Learned estimates of DFT results for known or invented materials:

[ML-r2SCAN+rVV10 shifted to the HSE06 gap] chromium disulfide [#160]: onset of direct absorption at 1 per μm = 1.2 eV
[ML-r2SCAN shifted to the HSE06 gap+SOC] PbBaF4 [Pnma]: onset of direct absorption at 1 per μm = 5.8 eV
[ML-r2SCAN shifted to the HSE06 gap] caesium carbonate [#194]: onset of direct absorption at 1 per μm = 6.5 eV
[ML-r2SCAN shifted to the HSE06 gap] Tl₂AgF₅ [#15]: onset of direct absorption at 1 per μm = 2.6 eV
[ML-r2SCAN shifted to the HSE06 gap] In₂Zr₃BaF₁₂ [#166]: onset of direct absorption at 1 per μm = 2.8 eV
[ML-r2SCAN shifted to the HSE06 gap] Hg2InNbO6 [P2]: onset of direct absorption at 1 per μm = 3.5 eV
[ML-r2SCAN+U shifted to the HSE06 gap] Co3Bi2Sb3O14 [C2/m]: onset of direct absorption at 1 per μm = 3.4 eV
[ML-r2SCAN+rVV10 shifted to the HSE06 gap] Cs₂TlIn₂ [#62]: onset of direct absorption at 1 per μm = 0.6 eV
[ML-r2SCAN shifted to the HSE06 gap] Na₂NHSO₃ [#56]: onset of direct absorption at 1 per μm = 7.3 eV
[ML-r2SCAN+U shifted to the HSE06 gap] BaHf₂Zn₃Te₂O₁₂ [#12]: onset of direct absorption at 1 per μm = 4.4 eV
[ML-r2SCAN+rVV10 shifted to the HSE06 gap] C₆H₄CuAl₄O₂ [#2]: onset of direct absorption at 1 per μm = 2.7 eV
[ML-r2SCAN+U shifted to the HSE06 gap] CuMg(OH)4 [C2/c]: onset of direct absorption at 1 per μm = 4.5 eV
[ML-r2SCAN shifted to the HSE06 gap] Cu₃(SO₃)₂Cl₂ [#2]: onset of direct absorption at 1 per μm = 3.0 eV
[ML-r2SCAN+U shifted to the HSE06 gap] MnAs₄O₁₂ [#2]: onset of direct absorption at 1 per μm = 3.5 eV
[ML-r2SCAN+rVV10 shifted to the HSE06 gap] TeH23C30N2O7F [Pmn21]: onset of direct absorption at 1 per μm = 3.0 eV
[ML-r2SCAN shifted to the HSE06 gap] AgInWO₅ [#15]: onset of direct absorption at 1 per μm = 3.4 eV
[ML-r2SCAN+U shifted to the HSE06 gap] Ba₂CuZnCr₂Cl₁₄ [#15]: onset of direct absorption at 1 per μm = 2.8 eV
[ML-r2SCAN shifted to the HSE06 gap] Cs₂LiAu₃F₁₂ [#148]: onset of direct absorption at 1 per μm = 4.9 eV
[ML-r2SCAN shifted to the HSE06 gap] Zr₂NiRuBi₂ [#122]: onset of direct absorption at 1 per μm = 1.3 eV
[ML-r2SCAN+rVV10 shifted to the HSE06 gap] C₈H₈Cl₂N₄Cd [#14]: onset of direct absorption at 1 per μm = 4.0 eV
[ML-r2SCAN+U shifted to the HSE06 gap] Ca₄V₄O₁₁ [#6]: onset of direct absorption at 1 per μm = 1.7 eV
[ML-r2SCAN+rVV10 shifted to the HSE06 gap] Rb₂HgTe [#225]: onset of direct absorption at 1 per μm = 2.6 eV
[ML-r2SCAN shifted to the HSE06 gap] CuGaAl₄Se₈ [#5]: onset of direct absorption at 1 per μm = 2.4 eV
[ML-r2SCAN+rVV10 shifted to the HSE06 gap] La₂H₂₆C₂₆SO₃ [#1]: onset of direct absorption at 1 per μm = 3.8 eV